Within ML-DFT (r2SCAN), a film of MgY on amorphous HfSiO₄, interfacial oxygen 7 nm⁻² (remark: a learned potential made the glass) is found to have an ideal work of separation with unrelaxed surfaces of 2.5 J/m².
Within ML-DFT (r2SCAN), a film of CdNi on amorphous HfO₂, interfacial oxygen 4.5 nm⁻² (remark: a learned potential made the glass) is found to have an ideal work of separation with unrelaxed surfaces of 2.6 J/m².
Y3Ti on amorphous Al2O3 was studied in ML-DFT (r2SCAN) (remark: a learned potential made the glass), where its ideal work of separation with unrelaxed surfaces equals 4.1 J/m².
Within ML-DFT (r2SCAN), a film of Sb₃Pt on amorphous ZrO₂ (remark: a learned potential made the glass) is found to have an ideal work of separation with unrelaxed surfaces of 0.3 J/m².
a film of TaV on amorphous HfO₂ was studied in ML-DFT (r2SCAN) (remark: a learned potential made the glass), where its ideal work of separation with unrelaxed surfaces equals 3.5 J/m².
a film of crystalline V₃Al on amorphous Al₂O₃ was studied in ML-DFT (r2SCAN) (remark: a learned potential made the glass), where its ideal work of separation with unrelaxed surfaces equals 2.9 J/m².
Within ML-DFT (r2SCAN), a film of CoFe on amorphous ZrO₂ (remark: a learned potential made the glass) is found to have an ideal work of separation with unrelaxed surfaces of 2.2 J/m².
Within ML-DFT (r2SCAN), CaTa on amorphous ZrO2 (remark: a learned potential made the glass) is found to have an ideal work of separation with unrelaxed surfaces of 3.2 J/m².
Within ML-DFT (r2SCAN), largely disordered BaW on amorphous HfSiO4 with 4.5 O/nm² between them (remark: a learned potential made the glass) is found to have an ideal work of separation with unrelaxed surfaces of 2.2 J/m².
Within ML-DFT (r2SCAN), a film of RhMg on amorphous SiO₂ (remark: a learned potential made the glass) is found to have an ideal work of separation with unrelaxed surfaces of 1.3 J/m².
Within ML-DFT (r2SCAN), a film of largely disordered Y₃Pt on amorphous Al₂O₃, interfacial oxygen 7 nm⁻² (remark: a learned potential made the glass) is found to have an ideal work of separation with unrelaxed surfaces of 3.3 J/m².
Within ML-DFT (r2SCAN), a film of crystalline Hf₃NiC₄ on amorphous SiO₂ (remark: a learned potential made the glass) is found to have an ideal work of separation with unrelaxed surfaces of 1.1 J/m².
Within ML-DFT (r2SCAN), a film of Sr₃Hf on amorphous Al₂O₃, interfacial oxygen 4.5 nm⁻² (remark: a learned potential made the glass) is found to have an ideal work of separation with unrelaxed surfaces of 2.6 J/m².
Within ML-DFT (r2SCAN), a film of crystalline WTaN₂ on amorphous Al₂O₃ (remark: a learned potential made the glass) is found to have an ideal work of separation with unrelaxed surfaces of 1.2 J/m².
Within ML-DFT (r2SCAN), a film of largely disordered Zr₃Zn on amorphous ZrO₂, interfacial oxygen 7 nm⁻² (remark: a learned potential made the glass) is found to have an ideal work of separation with unrelaxed surfaces of 3.5 J/m².
a film of CrTi on amorphous Al₂O₃ was studied in ML-DFT (r2SCAN) (remark: a learned potential made the glass), where its ideal work of separation with unrelaxed surfaces equals 3.6 J/m².